Surrogate-model predictions for possibly hypothetical materials:

With ML-r²SCAN+D3, we obtain for amorphous As35Ga12Si13Se30S10 (remark: a learned potential made the glass) a formation energy of -0.23 eV/atom.

Calculations on amorphous 82.4GeO2-9.9Al2O3-7.7TiO2 (mol%) with ML-r2SCAN meta-GGA (remark: a learned potential made the glass) yield a formation energy of -2.33 eV/atom.

Calculations on amorphous Si60Y25Mg15 oxynitride with 36% N with ML-r2SCAN meta-GGA (remark: a learned potential made the glass) yield a formation energy of -2.43 eV/atom.

Calculations on amorphous Si0.65Y0.25La0.1O1.491N0.223 with ML-r2SCAN meta-GGA (remark: a learned potential made the glass) yield a formation energy of -2.96 eV/atom.

Calculations on amorphous Si0.62Ta0.38O1.512N0.452 with ML-r2SCAN meta-GGA (remark: a learned potential made the glass) yield a formation energy of -2.40 eV/atom.

Calculations on amorphous Si14Te86 with ML-r²SCAN+D3 (remark: a learned potential made the glass) yield a formation energy of 0.08 eV/atom.

With ML-r²SCAN+D3, we obtain for amorphous As26Sb5Se42S27 (remark: a learned potential made the glass) a formation energy of -0.02 eV/atom.

Calculations on amorphous Si0.47Ti0.3Y0.23O1.565N0.213 with ML-r2SCAN meta-GGA (remark: a learned potential made the glass) yield a formation energy of -2.93 eV/atom.